Values estimated by a neural network for real and hypothetical materials (not calculations)

| Formula | Theory | Remark | Young's modulus [GPa] |
|---|---|---|---|
| amorphous W₀.₆₃Al₀.₂₆B₀.₁₁OxNy (N/(N+O) = 0.5) | ML-r2SCAN+rVV10 | a learned potential made the glass | 121 |
| amorphous Si₀.₇Ti₀.₃O₂ | ML-r2SCAN+rVV10 | a learned potential made the glass | 64 |
| amorphous As₉Ge₆₂Se₂₉ | ML-r2SCAN+rVV10 | a learned potential made the glass | 49.0 |
| amorphous K₁₇Si₅Te₇₈ | ML-r2SCAN+rVV10 | a learned potential made the glass | 18.4 |
| amorphous Ta₀.₄₅Hf₀.₂₈La₀.₂₇OxNy (N/(N+O) = 0.5) | ML-r2SCAN+rVV10 | a learned potential made the glass | 121 |
| amorphous In₀.₃₅Sn₀.₂₃Zn₀.₂₃Ge₀.₁₉O₁.₅₉₅ | ML-r2SCAN+rVV10 | a learned potential made the glass | 103 |
| amorphous Hf₀.₈₉Mg₀.₀₆P₀.₀₅O₁.₉₆₅ | ML-r2SCAN+rVV10 | a learned potential made the glass | 144 |
| amorphous As₁₁Ga₁₃Ge₅Te₇₁ | ML-r2SCAN+rVV10 | a learned potential made the glass | 21.3 |